{"compound": "tetragonal cobalt thiogallate", "space_group": "I4̄2m, no. 121", "system": "cobalt antisite on the gallium site (Co_Ga), in the growth that favours it most", "method": "ML-r2SCAN+rVV10 with HSE06 band edges", "remark": "further charges may be stable", "energy of defect formation with the Fermi level at the gap centre [eV]": 0.20}
{"compound": "tetragonal LiAl₂VN₄ (lithium aluminum vanadium nitride)", "space_group": "I4̄2m, no. 121", "system": "carbon-on-nitrogen substitution (C_N)", "method": "an ML model of the study of a defect (r2SCAN, against HSE06's band edges)", "remark": "further charges may be stable", "defect formation energy E_f (E_F at midgap, most favorable chemical potentials) [eV]": 2.56}